# Approximate values from a learned model for materials that may not exist (not simulated directly)

Calculations on InPtGe in P4/nmm with ML-r2SCAN meta-GGA yield an interband ε2 at 0.75 eV of 45.1.

Calculations on Ga3Ta2 in C2/m with ML-r2SCAN meta-GGA yield an interband ε2 at 0.75 eV of 34.8.

Calculations on Co2LuSb in Fm-3m with ML-r2SCAN meta-GGA yield an interband ε2 at 0.75 eV of 5.6.

Calculations on Ir2SrSb2 in P4/nmm with ML-r2SCAN meta-GGA yield an interband ε2 at 0.75 eV of 39.5.